Surrogate-model predictions for materials that may not exist.

Formula	Functional	Remark	Unrelaxed work of separation [J/m²]
interface between crystalline AlCr and amorphous Al2O3	ML-DFT (r2SCAN)	a learned potential made the glass	2.00
crystalline Hf3MoC4 on amorphous HfSiO4	ML-DFT (r2SCAN)	a learned potential made the glass	1.33
Ir3Ru on amorphous ZrO2 with 2 O/nm² between them	ML-DFT (r2SCAN)	a learned potential made the glass	2.14
AlSb3 on amorphous HfO2	ML-DFT (r2SCAN)	a learned potential made the glass	1.32
interface between crystalline Zr3HfN4 and amorphous HfO2, with 2 O/nm² at the interface	ML-DFT (r2SCAN)	a learned potential made the glass	3.86
crystalline Hf3Cr on amorphous Al2O3	ML-DFT (r2SCAN)	a learned potential made the glass	4.10
crystalline NbC on amorphous ZrO2	ML-DFT (r2SCAN)	a learned potential made the glass	1.79
interface between GaMn and amorphous Al2O3	ML-DFT (r2SCAN)	a learned potential made the glass	0.58
interface between crystalline Lu3Sc and amorphous HfSiO4	ML-DFT (r2SCAN)	a learned potential made the glass	3.94
CaY on amorphous HfO2	ML-DFT (r2SCAN)	a learned potential made the glass	3.29
interface between MgLu and amorphous SiO2	ML-DFT (r2SCAN)	a learned potential made the glass	2.27
interface between Cd3Sb and amorphous Al2O3	ML-DFT (r2SCAN)	a learned potential made the glass	0.57